Pt(001)/NaTaO₃(001) by ML-r²SCAN+rVV10 with HSE06 band edges → Schottky barrier to the conduction band 0.96 eV
Co(0001)/rutile-structured SiO₂(110) by ML-r²SCAN+rVV10 with HSE06 band edges → Schottky barrier to the conduction band 3.74 eV
Na(110)/CaO(001) by ML-r²SCAN+rVV10 with HSE06 band edges → Schottky barrier to the conduction band 1.86 eV
Rh(001)/Li₂SiO₃(100) by ML-r²SCAN+rVV10 with HSE06 band edges → Schottky barrier to the conduction band 3.35 eV
CuAu(101)/tetragonal zirconia-structured HfO₂(001) by ML-r²SCAN+rVV10 with HSE06 band edges → Schottky barrier to the conduction band 1.89 eV
Pt₃Sn(111)/LaGaO₃(010) by ML-r²SCAN+rVV10 with HSE06 band edges → Schottky barrier to the conduction band 3.26 eV
Pd(111)/GaN(101̄0) by ML-r²SCAN+rVV10 with HSE06 band edges → Schottky barrier to the conduction band 1.77 eV
Mg(0001)/Li₃PO₄(110) by ML-r²SCAN+rVV10 with HSE06 band edges → Schottky barrier to the conduction band 3.74 eV
Pt₃Sn(111)/NaTaO₃(010) by ML-r²SCAN+rVV10 with HSE06 band edges → Schottky barrier to the conduction band 0.94 eV
W(110)/rutile-structured GeO₂(110) by ML-r²SCAN+rVV10 with HSE06 band edges → Schottky barrier to the conduction band 0.77 eV
Ag(001) on YF3(010) (β-YF3 structure) by ML-r²SCAN+rVV10 with HSE06 band edges → Schottky barrier to the conduction band 3.53 eV
Zn(0001)/YAlO₃(100) by ML-r²SCAN+rVV10 with HSE06 band edges → Schottky barrier to the conduction band 3.03 eV
Cu(001)/ScPO₄(100) by ML-r²SCAN+rVV10 with HSE06 band edges → Schottky barrier to the conduction band 1.96 eV
Au(001)/NaF(001) by ML-r²SCAN+rVV10 with HSE06 band edges → Schottky barrier to the conduction band 4.86 eV
Cr(110)/NaF(110) by ML-r²SCAN+rVV10 with HSE06 band edges → Schottky barrier to the conduction band 2.31 eV
Al(111)/LaPO₄(010) by ML-r²SCAN+rVV10 with HSE06 band edges → Schottky barrier to the conduction band 2.75 eV
Cd(0001) on Na2O(111) (antifluorite structure) by ML-r²SCAN+rVV10 with HSE06 band edges → Schottky barrier to the conduction band 1.74 eV
Au(111) on MgTiO3(0001) (ilmenite structure) by ML-r²SCAN+rVV10 with HSE06 band edges → Schottky barrier to the conduction band 3.33 eV
Ti(0001)/Sn-ended CaSnO₃(010) by ML-r²SCAN+rVV10 with HSE06 band edges → Schottky barrier to the conduction band 0.56 eV
Cu₃Au(111)/baddeleyite-structured HfO₂(111) by ML-r²SCAN+rVV10 with HSE06 band edges → Schottky barrier to the conduction band 1.92 eV
CuZn(110)/LaAlO₃(101̄0) by ML-r²SCAN+rVV10 with HSE06 band edges → Schottky barrier to the conduction band 1.87 eV
Bi(0001)/Sr-ended SrHfO₃(101) by ML-r²SCAN+rVV10 with HSE06 band edges → Schottky barrier to the conduction band 3.53 eV
W(110)/BP(110) by ML-r²SCAN+rVV10 with HSE06 band edges → Schottky barrier to the conduction band 1.24 eV
Au(001)/SnO(001) by ML-r²SCAN+rVV10 with HSE06 band edges → Schottky barrier to the conduction band -0.26 eV